Estimates for ideal, clean interfaces

Pm-3m TiIr₃(111) deposited on Fm-3m Na₂S(111)
functional: surrogate r2SCAN+rVV10
remark: this method failed a lab check: work of separation
work of separation: 0.59 J/m²

I4/mmm Pa(110) deposited on P-62m Pd₂Si(0001)
functional: surrogate r2SCAN+rVV10
work of separation: 3.97 J/m²

I4/mmm Gd2BiO2(001) on Im-3m Ta(110)
functional: surrogate r2SCAN+rVV10
work of separation: 2.96 J/m²

Cmce Ga(111) on P63/mmc AuSn(0001)
functional: surrogate r2SCAN+rVV10
work of separation: 1.98 J/m²

P6₃mc AlN(11-20) deposited on P2₁/m ZrS₃(001)
functional: surrogate r2SCAN+rVV10
work of separation: 0.38 J/m²

Fm-3m NdSb(100) deposited on P4₂/mnm SnO₂(100)
functional: surrogate r2SCAN+rVV10
remark: this method failed a lab check: work of separation
work of separation: 1.39 J/m²

P-3m1 Ge2Sb2Te5(0001) on F-43m AlSb(111)B
functional: surrogate r2SCAN+rVV10
work of separation: 0.5 J/m²

Fm-3m PtSn2(110) on Cmcm YBO3(100)
functional: surrogate r2SCAN+rVV10
remark: this method failed a lab check: work of separation
work of separation: 0.88 J/m²

Im-3m W(111) deposited on P4₂/n Ag₄SiO₄(101)
functional: surrogate r2SCAN+rVV10
remark: this method failed a lab check: work of separation
work of separation: 3.58 J/m²

Fm-3m Yb(111) deposited on P6₃/mmc CuScO₂(10-10)
functional: surrogate r2SCAN+rVV10
remark: this method failed a lab check: work of separation
work of separation: 1.32 J/m²

Pnma PrScO₃(100) deposited on Pnma Bi₂S₃(100)
functional: surrogate r2SCAN+rVV10
work of separation: 0.76 J/m²

Pnma Bi₂S₃(100) deposited on R-3m BaSiF₆(11-20)
functional: surrogate r2SCAN+rVV10
work of separation: 0.22 J/m²

Fm-3m ThP(100) deposited on Pm-3m Ba₃SnO(100)
functional: surrogate r2SCAN+rVV10
work of separation: 1.03 J/m²

Fm-3m PtSn2(111) on P-4m2 AlGaAs2(100) [zincblende (110)]
functional: surrogate r2SCAN+rVV10
remark: this method failed a lab check: work of separation
work of separation: 0.91 J/m²

Cmcm Fe3Al2Si4(001) on Pnma PtSi(100)
functional: surrogate r2SCAN+rVV10
work of separation: 3.78 J/m²

P-3m1 NiTe₂(0001) deposited on Pm-3m TbZn(111)
functional: surrogate r2SCAN+rVV10
work of separation: 2.47 J/m²

P4₂/nmc ZrO₂(100) deposited on P4/nmm BiOBr(001)
functional: surrogate r2SCAN+rVV10
work of separation: 0.31 J/m²

Fm-3m ZrO₂(111) deposited on Fm-3m Rb₂PbCl₆(111)
functional: surrogate r2SCAN+rVV10
work of separation: 0.37 J/m²

P-3m1 SiTe₂(01-11) deposited on I4/m Hf₅Te₄(110)
functional: surrogate r2SCAN+rVV10
work of separation: 1.29 J/m²

Pm-3m CoAl(110) deposited on I-4 Ni₃P(110)
functional: surrogate r2SCAN+rVV10
work of separation: 3.32 J/m²

Cmc2₁ Cs₂S₃(010) deposited on Fd-3m Si(100)
functional: surrogate r2SCAN+rVV10
work of separation: 0.88 J/m²

Fm-3m RbCl(100) deposited on P4₂/ncm AuBr(001)
functional: surrogate r2SCAN+rVV10
work of separation: 0.16 J/m²

Fm-3m NiSi₂(111) deposited on P6₂22 NbGe₂(10-10)
functional: surrogate r2SCAN+rVV10
work of separation: 2.44 J/m²

P6₃/mmc Mg(0001) deposited on F-43m ZnSe(111)B
functional: surrogate r2SCAN+rVV10
remark: this method failed a lab check: work of separation
work of separation: 0.99 J/m²

P4/mmm MnIr(112) deposited on Pnnm RuP₂(010)
functional: surrogate r2SCAN+rVV10
remark: this method failed a lab check: work of separation
work of separation: 3.22 J/m²

P6₃/mmc NiSb(10-10) deposited on P2/c Lu₂WO₆(001)
functional: surrogate r2SCAN+rVV10
remark: this method failed a lab check: work of separation
work of separation: 0.94 J/m²

Fm-3m Co(110) deposited on P4/mbm Mo₃B₂(201)
functional: surrogate r2SCAN+rVV10
work of separation: 4.71 J/m²

P6₃/mmc Mg(0001) deposited on Im-3m W(100)
functional: surrogate r2SCAN+rVV10
work of separation: 2.93 J/m²

Cmcm HfSi2(021) on F-43m SiGe(110)
functional: surrogate r2SCAN+rVV10
remark: this method failed a lab check: work of separation
work of separation: 1.95 J/m²

I4/mcm Hf₂Si(001) deposited on Cmcm BaPd(010)
functional: surrogate r2SCAN+rVV10
work of separation: 2.07 J/m²

I4/mmm BaO₂(001) deposited on I-4 Cu₂ZnSnS₄(100)
functional: surrogate r2SCAN+rVV10
work of separation: 0.33 J/m²

Pm-3m Cu3Au(110) on I4/mmm Gd2BiO2(101)
functional: surrogate r2SCAN+rVV10
work of separation: 1.51 J/m²